Predictions of a model fitted to DFT

Calculations on amorphous H16N15Si69 (2.238 g/cc) with ML-r2SCAN+rVV10 (remark: a learned potential made the glass) yield a formation energy of -0.06 eV/atom.
With ML-r2SCAN+rVV10, we obtain for amorphous Nb47C53 (at.%, 2.471 g/cc) (remark: a learned potential made the glass) a formation energy of -0.03 eV/atom.
With ML-r2SCAN+rVV10, we obtain for amorphous Si37Co27N29H7 at 2.643 g/cm³ (remark: a learned potential made the glass) a formation energy of -0.47 eV/atom.
Calculations on amorphous TiO2–GeO2–Ta2O5–La2O3 (39.5 mol% TiO2, 37 mol% GeO2, 13 mol% Ta2O5, 10.5 mol% La2O3) with ML-r2SCAN+rVV10 (remark: a learned potential made the glass) yield a formation energy of -2.86 eV/atom.
With ML-r2SCAN+rVV10, we obtain for amorphous Ge9As7Sb24Te60 (at.%) (remark: a learned potential made the glass) a formation energy of 0.04 eV/atom.
With ML-r2SCAN+rVV10, we obtain for amorphous Ta58La28Ti8Si6 oxide (remark: a learned potential made the glass) a formation energy of -3.29 eV/atom.
Calculations on amorphous Si0.71Al0.22Zr0.07O1.33N0.37 with ML-r2SCAN+rVV10 (remark: a learned potential made the glass) yield a formation energy of -2.57 eV/atom.
With ML-r2SCAN+rVV10, we obtain for amorphous HfO2–Nb2O5–Y2O3 (66.7 mol% HfO2, 26 mol% Nb2O5, 7.3 mol% Y2O3) (remark: a learned potential made the glass) a formation energy of -3.39 eV/atom.
With ML-r2SCAN+rVV10, we obtain for amorphous Hf0.96Si0.04O1.66N0.23 (remark: a learned potential made the glass) a formation energy of -3.44 eV/atom.
Calculations on amorphous SiO2–Nb2O5–GeO2 (53.3 mol% SiO2, 21.2 mol% Nb2O5, 25.5 mol% GeO2) with ML-r2SCAN+rVV10 (remark: a learned potential made the glass) yield a formation energy of -2.65 eV/atom.
Calculations on amorphous Mo76La20Mg4 oxide with ML-r2SCAN+rVV10 (remark: a learned potential made the glass) yield a formation energy of -2.60 eV/atom.
Calculations on amorphous HfO2–La2O3–PbO (51.5 mol% HfO2, 22.7 mol% La2O3, 25.8 mol% PbO) with ML-r2SCAN+rVV10 (remark: a learned potential made the glass) yield a formation energy of -3.32 eV/atom.
With ML-r2SCAN+rVV10, we obtain for amorphous HfO2–P2O5–SiO2 (81.4 mol% HfO2, 13 mol% P2O5, 5.6 mol% SiO2) (remark: a learned potential made the glass) a formation energy of -3.37 eV/atom.
Calculations on amorphous Zr68Ni14N15Fe3 with ML-r²SCAN (remark: a learned potential made the glass) yield a formation energy of -0.56 eV/atom.
With ML-r²SCAN, we obtain for amorphous Fe85Mo5B10 (at.%) (remark: a learned potential made the glass) a formation energy of 0.13 eV/atom.
With ML-r2SCAN+rVV10, we obtain for amorphous Zr41Si8N22H29 (at.%, 1.893 g/cc) (remark: a learned potential made the glass) a formation energy of -1.08 eV/atom.
Calculations on amorphous Al2O3–HfO2–ZrO2 (25 mol% Al2O3, 38.7 mol% HfO2, 36.2 mol% ZrO2) with ML-r2SCAN+rVV10 (remark: a learned potential made the glass) yield a formation energy of -3.53 eV/atom.
Calculations on amorphous Ga2O3–TiO2–ZrO2 (28.2 mol% Ga2O3, 39.7 mol% TiO2, 32.1 mol% ZrO2) with ML-r2SCAN+rVV10 (remark: a learned potential made the glass) yield a formation energy of -2.89 eV/atom.
Calculations on amorphous SiO2–GeO2–Na2O–B2O3 (58.6 mol% SiO2, 26.4 mol% GeO2, 12.6 mol% Na2O, 2.3 mol% B2O3) with ML-r2SCAN+rVV10 (remark: a learned potential made the glass) yield a formation energy of -2.53 eV/atom.
With ML-r2SCAN+rVV10, we obtain for amorphous In2O3–Nb2O5–HfO2 (53.5 mol% In2O3, 21.9 mol% Nb2O5, 24.6 mol% HfO2) (remark: a learned potential made the glass) a formation energy of -2.43 eV/atom.
With ML-r2SCAN+rVV10, we obtain for amorphous Ga2Ge33Se65 (at.%) (remark: a learned potential made the glass) a formation energy of -0.21 eV/atom.
With ML-r2SCAN+rVV10, we obtain for amorphous Al54N46 (at.%, 2.935 g/cc) (remark: a learned potential made the glass) a formation energy of -1.41 eV/atom.
With ML-r2SCAN+rVV10, we obtain for amorphous La52Hf38Zr10 oxide (remark: a learned potential made the glass) a formation energy of -3.76 eV/atom.
Calculations on amorphous Al2O3–ZrO2–SiO2 (58.7 mol% Al2O3, 25.4 mol% ZrO2, 15.9 mol% SiO2) with ML-r2SCAN+rVV10 (remark: a learned potential made the glass) yield a formation energy of -3.27 eV/atom.
With ML-r2SCAN+rVV10, we obtain for amorphous Al2O3–HfO2–SiO2–Y2O3 (26.3 mol% Al2O3, 34.2 mol% HfO2, 34.2 mol% SiO2, 5.3 mol% Y2O3) (remark: a learned potential made the glass) a formation energy of -3.33 eV/atom.
Calculations on amorphous Sn37Mg33Ta17Ga13 oxide with ML-r2SCAN+rVV10 (remark: a learned potential made the glass) yield a formation energy of -2.38 eV/atom.
With ML-r2SCAN+rVV10, we obtain for amorphous Hf54Nb34Al12 oxynitride with 10% N (remark: a learned potential made the glass) a formation energy of -3.17 eV/atom.
Calculations on amorphous Zr0.63Hf0.37O0.8N0.8 with ML-r2SCAN+rVV10 (remark: a learned potential made the glass) yield a formation energy of -2.65 eV/atom.
With ML-r2SCAN+rVV10, we obtain for amorphous N75Si25 (2.506 g/cc) (remark: a learned potential made the glass) a formation energy of -0.24 eV/atom.
Calculations on amorphous Y53Hf38Nb9 oxide with ML-r2SCAN+rVV10 (remark: a learned potential made the glass) yield a formation energy of -3.73 eV/atom.
With ML-r2SCAN+rVV10, we obtain for amorphous C49H14Si37 (2.347 g/cc) (remark: a learned potential made the glass) a formation energy of 0.22 eV/atom.
With ML-r2SCAN+rVV10, we obtain for amorphous Ta2O5–ZrO2–Y2O3 (34.5 mol% Ta2O5, 56.1 mol% ZrO2, 9.4 mol% Y2O3) (remark: a learned potential made the glass) a formation energy of -3.38 eV/atom.